Formula; Symmetry; Case; Functional; Result
CdSiP2 chalcopyrite; -; interstitial Cd (Cd_i) diffusion, ion charge: 2, path: the easiest; ML-r2SCAN on a learned potential's paths; migration barrier 0.16 eV
Y2Al3Ga3N8; Fmmm; at 300 K; ML-r2SCAN; isotopically pure lattice thermal conductivity 8.7 W/(m K)